Surrogate-model predictions

Task: estimate the ML-predicted r2SCAN+rVV10 result for tetragonal Ta2Ni (211) with a W (110) [Im-3m] overlayer.
Answer: work of separation 5.4 J/m²

Task: estimate the ML-predicted r2SCAN+rVV10 result for YPO4 (100) (zircon structure) covered by Ce (001) (remark: this method failed a lab check: a work of adhesion's change between two substrates).
Answer: work of separation 1.2 J/m²

Task: estimate the ML-predicted r2SCAN+rVV10 result for cubic MgAu (111) with a cubic Co2MnGa (110) overlayer.
Answer: work of separation 2.5 J/m²

Task: estimate the ML-predicted r2SCAN+rVV10 result for Cmcm Y3Ge4(001) on R-3m TlBiTe2(0001) (remark: this method failed a lab check: work of separation).
Answer: work of separation 0.8 J/m²

Task: estimate the ML-predicted r2SCAN+rVV10 result for cubic Sc3InN (100) with a cubic Rh2P (100) overlayer.
Answer: work of separation 4.2 J/m²

Q: What does ML-predicted r2SCAN+rVV10 give for tetragonal Ca4As2O (001) with a W (100) [Pm-3n] overlayer (remark: this method failed a lab check: work of separation)?
A: The work of separation is 1.8 J/m².

Task: estimate the ML-predicted r2SCAN+rVV10 result for Fm-3m Ag(110) on F-43m AlAs(111)A (remark: this method failed a lab check: work of separation).
Answer: work of separation 1.3 J/m²

Q: What does ML-predicted r2SCAN+rVV10 give for P63/mmc Ti2AlC(0001) on I41/a BaWO4(101) (remark: this method failed a lab check: work of separation)?
A: The work of separation is 1.5 J/m².

Q: What does ML-predicted r2SCAN+rVV10 give for rhombohedral B6O (01-12) with a cubic BN (110) overlayer?
A: The work of separation is 1.8 J/m².

Task: estimate the ML-predicted r2SCAN+rVV10 result for P4/mmm Sr2Nb5O9(001) on I4/m Ti4O5(001).
Answer: work of separation 1.5 J/m²

Q: What does ML-predicted r2SCAN+rVV10 give for Ti-ended Ti3AlC2 (0001) (312 MAX structure) covered by Zn (0001) (remark: this method has passed no lab check, and failed one on pairs that react)?
A: The work of separation is 3.4 J/m².

Q: What does ML-predicted r2SCAN+rVV10 give for monoclinic InNbO4 (010) with a rhombohedral IrF3 (01-12) overlayer?
A: The work of separation is 1.7 J/m².

Q: What does ML-predicted r2SCAN+rVV10 give for Fm-3m TaC(100) on P4/nmm ZrSiSe(001)?
A: The work of separation is 0.7 J/m².

Task: estimate the ML-predicted r2SCAN+rVV10 result for SrO (001) (rock salt structure) covered by Na (110) (remark: this method failed a lab check: a work of adhesion's change between two substrates).
Answer: work of separation 0.4 J/m²

Task: estimate the ML-predicted r2SCAN+rVV10 result for rhombohedral PtCoO2 (01-12) with a tetragonal TaRu (101) overlayer.
Answer: work of separation 3.7 J/m²

Q: What does ML-predicted r2SCAN+rVV10 give for tetragonal SrWO4 (001) with an orthorhombic Ir2Si (100) overlayer (remark: this method failed a lab check: work of separation)?
A: The work of separation is 1 J/m².

Task: estimate the ML-predicted r2SCAN+rVV10 result for hexagonal WC (10-11) with a cubic HoHg (100) overlayer.
Answer: work of separation 3.7 J/m²

Q: What does ML-predicted r2SCAN+rVV10 give for rhombohedral RbIO3 (11-20) with a cubic TiRu (100) overlayer (remark: this method failed a lab check: work of separation)?
A: The work of separation is 4.9 J/m².

Q: What does ML-predicted r2SCAN+rVV10 give for orthorhombic MoO3 (100) with a cubic NdCd (100) overlayer (remark: this method failed a lab check: work of separation)?
A: The work of separation is 4 J/m².

Task: estimate the ML-predicted r2SCAN+rVV10 result for tetragonal GeO2 (101) with an orthorhombic Cu3Sn (001) overlayer (remark: this method failed a lab check: work of separation).
Answer: work of separation 0.8 J/m²

Q: What does ML-predicted r2SCAN+rVV10 give for C2/m Sr2Ru3O10(10-1) on Fm-3m NaCl(110) (remark: this method failed a lab check: work of separation)?
A: The work of separation is 0.7 J/m².

Q: What does ML-predicted r2SCAN+rVV10 give for cubic TmAu (100) with a tetragonal TiAl (110) overlayer?
A: The work of separation is 2.8 J/m².

Q: What does ML-predicted r2SCAN+rVV10 give for orthorhombic Nb2C (100) with an orthorhombic YGe (001) overlayer?
A: The work of separation is 2.6 J/m².

Task: estimate the ML-predicted r2SCAN+rVV10 result for orthorhombic ZnSb (100) with a tetragonal Co2B (101) overlayer (remark: this method failed a lab check: work of separation).
Answer: work of separation 2.3 J/m²

Q: What does ML-predicted r2SCAN+rVV10 give for Pnma CoB(001) on Fm-3m ScB12(100)?
A: The work of separation is 4.2 J/m².

Task: estimate the ML-predicted r2SCAN+rVV10 result for tetragonal FePd (001) with a tetragonal Ba2Nb5O9 (001) overlayer.
Answer: work of separation 2.9 J/m²

Task: estimate the ML-predicted r2SCAN+rVV10 result for tetragonal W2B (001) with a tetragonal CoPt (100) overlayer.
Answer: work of separation 5.6 J/m²

Task: estimate the ML-predicted r2SCAN+rVV10 result for rhombohedral CaSnO3 (10-14) with a tetragonal Si3Ge (112) [diamond structure (110)] overlayer.
Answer: work of separation 2.2 J/m²

Task: estimate the ML-predicted r2SCAN+rVV10 result for P-62m TaN(11-20) on Pm-3m SrHg(100).
Answer: work of separation 2.5 J/m²

Q: What does ML-predicted r2SCAN+rVV10 give for orthorhombic LaOS (110) with a tetragonal Pa (110) overlayer (remark: this method failed a lab check: work of separation)?
A: The work of separation is 3.3 J/m².

Task: estimate the ML-predicted r2SCAN+rVV10 result for hexagonal Be (0001) with a cubic LuPd (110) overlayer.
Answer: work of separation 2.9 J/m²

Task: estimate the ML-predicted r2SCAN+rVV10 result for tetragonal HgCdTe2 (100) [zincblende (110)] with a tetragonal FePd (101) overlayer (remark: this method failed a lab check: work of separation).
Answer: work of separation 1.6 J/m²